{"formula": "ZrNi contact to AlGaN2 (0001)", "xc": "ML-DFT-r2SCAN", "specific interfacial energy [J/m^2]": -0.21}
{"formula": "V3Ir on Si(111), with segregated La", "xc": "ML-DFT-r2SCAN", "specific interfacial energy [J/m^2]": 0.38}